Estimated by a model fitted to DFT

Within estimated hybrid DFT (HSE06), an O–vacancy defect pair (O<sub>i</sub>–V<sub>Hf</sub>) in hafnium oxide in Pca2<sub>1</sub>, #29 is found to have an E<sub>bind</sub> (Fermi level in the middle of the gap, positive means attraction) of -0.06 eV.
As on N's site next to I on N's site in wurtzite GaN in P63mc was studied in ML-estimated hybrid DFT (HSE06), where its E<sub>bind</sub> (neutral defects, positive means attraction) equals 0.18 eV.